# A fitted model's guesses for real and hypothetical materials (not simulated directly)

ML-DD-RSH-CAM run on BaNb2O6 (barium metaniobate) in P-31m, oxygen-site vacancy (V_O) (remark: further charges may be stable) finished: charge-state transition level (0/−1) referenced to the VBM = 5.5 eV
ML-r2SCAN+rVV10 run on ordered LaAs0.25P0.75(2 0 1) surface in Cmmm finished: work function = 3.8 eV